Values estimated by a neural network for known or invented materials:

Crystal; Space group; Method; Reflectance at 550 nm [%]
Ti3InCoRe2Pd5; No. 123; ML-r2SCAN; 56.8
Pt6In2Bi; No. 12; ML-r2SCAN; 59.4
Mg3CuHg4Au6; No. 139; ML-r2SCAN; 77.6
Ca2CoMg3Si4; No. 115; ML-r2SCAN; 45.1